Neural-network predictions for known or invented materials (not simulated directly):

With ML-r2SCAN, we obtain for RhSi on In2AsP(110) a γ_int of 1.10 J m-2. Calculations on a ThTe(111)/TbN(100) Schottky contact with ML-r2SCAN+rVV10 with HSE06 band edges (remark: this method failed a lab check; 4f levels left out) yield an E_c − E_F at the interface of -0.45 eV. Calculations on Hf–Al–Ta–O glass (18.5 at.% Hf, 8.4 at.% Al, 6.7 at.% Ta and 66.4 at.% O) with ML-r2SCAN+rVV10 (remark: a learned potential made the glass) yield a Young's modulus E of 140 GPa. Calculations on Lu3AlO6(11-1) in P21/c with ML-r2SCAN yield an ionization potential (IP) of 5.93 eV. Calculations on an amorphous SiO2–HfO2 dielectric stack incorporating a layer of In–Ra–O with cation fractions of 50% In and 50% Ra with ML-r2SCAN (remark: a learned potential made the glass; this method failed a lab check; the HfO2 is largely crystalline) yield a gate threshold voltage shift of -0.832 V. With an ML model of a learned potential, we obtain for Sc–Ta–O glass (25.4 at.% Sc, 10.4 at.% Ta and 64.2 at.% O) a volumetric mass density of 5.23 g cm⁻³. With ML-HSE06, we obtain for NaMgCoF6 in C2/c an ε_inf of 2.11. With ML-r2SCAN, we obtain for YAgIn2 in P4/mmm a plasma frequency of 5.62 eV. With ML-r2SCAN+rVV10, we obtain for NbSBr3 in P2/c an effective hole mass of 2.93 mₑ. With ML-r2SCAN+rVV10, we obtain for Fm-3m TiN(100) on I41/amd SrCu2O2(101), fit 2 (remark: this method failed a lab check) a work of separation of 1.25 J m-2. Calculations on LiTeTiTaC2S2(0001) in P63mc with an ML model of the study of adsorption in HSE06 (starting from r2SCAN's structures) yield an energy of oxygen adsorption with the Heyd–Scuseria–Ernzerhof (HSE06) functional of 2.07 eV. Calculations on Fm-3m PrH2(110) on Cm AlGa3N4(010) [wurtzite (11-20)], fit 2 with ML-r2SCAN+rVV10 (remark: this method failed a lab check) yield a work of separation of 1.60 J m-2. With ML-HSE06, we obtain for TiMn5Tl6F26 in C2/m an estimated bandgap of 1.40 eV. With ML-r2SCAN, we obtain for La3Al2Fe33Pt in Pm an estimated bandgap of 0.00 eV. Calculations on amorphous Sn69In20Zn6Al5 oxide with ML-r2SCAN+rVV10 (remark: a learned potential made the glass) yield a formation energy of -1.81 eV per atom. With ML-r2SCAN, we obtain for FePN glass (atomic ratio Fe:P:N = 70:8:22) (remark: a learned potential made the glass) a volumetric mass density of 6.86 g cm⁻³. With ML-r2SCAN, we obtain for YPtCuGe2 in I-4m2 a shear modulus of elasticity of 44.0 GPa. Calculations on ScNb3O6 in P2/c with ML-r2SCAN yield a low-frequency dielectric constant of 16.9. With ML-r2SCAN, we obtain for TiRh3Si2 in C2/m a formation energy from the elements of -0.89 eV per atom. With ML-HSE06 + spin-orbit coupling, we obtain for the Ga0.875In0.125As/Ga0.4375Al0.5625As heterojunction, pseudomorphic on GaAs(110) (remark: this method failed a lab check) a VBM of In0.125Ga0.875As relative to Al0.5625Ga0.4375As of 0.40 eV. With ML-r2SCAN+rVV10 with HSE06 band edges, we obtain for an AlB2-type YSi2(10-10)/ZnSnAs2(100) Schottky contact (remark: this method failed a lab check) an E_c − E_F at the interface of 0.25 eV. With ML-r2SCAN+rVV10, we obtain for ordered YTe0.25Se1.75 in P4/nmm a plasma frequency of 5.35 eV. Calculations on Ti4Nb6WC9 in R-3m with ML-r2SCAN yield a bulk resistivity at room temperature of 35.6 uOhm cm. With ML-r2SCAN with HSE06 band edges, we obtain for interstitial Ca in Ca3BiN in Pm-3m (in the growth that favours it most) (remark: further charges may be stable) a defect formation enthalpy with the Fermi energy at midgap of 3.54 eV. With ML-r2SCAN+rVV10, we obtain for Zn–Sc–Zr–O–N glass (29 at.% Zn, 14.7 at.% Sc, 3.8 at.% Zr, 39.9 at.% O and 12.6 at.% N) (remark: a learned potential made the glass) a volumetric mass density of 4.96 g cm⁻³. With ML-r2SCAN+rVV10, we obtain for KIn(OH)3 in R-3 an estimated bandgap of 3.29 eV. With ML-r2SCAN, we obtain for Mn2PtIn9 in P4/mmm a formation energy from the elements of -0.11 eV per atom. Calculations on Sc6Ga10Fe3Pd2 in Pm-3m with ML-r2SCAN yield a plasma frequency of 1.93 eV. Calculations on amorphous Si93Li7 oxide with ML-r2SCAN+rVV10 (remark: a learned potential made the glass) yield a formation energy of -2.96 eV per atom. Calculations on amorphous Al81Ti13Hf6 oxide with ML-r2SCAN+rVV10 (remark: a learned potential made the glass) yield a Young's modulus E of 159 GPa. Calculations on Fe3AlSi2P in Pmma with ML-PBEsol yield an estimated bandgap of 0.00 eV. With ML-r2SCAN+rVV10 with HSE06 band edges, we obtain for an Al(110)/Cs2Se3(110) Schottky contact (remark: this method failed a lab check) an E_c − E_F at the interface of 0.80 eV.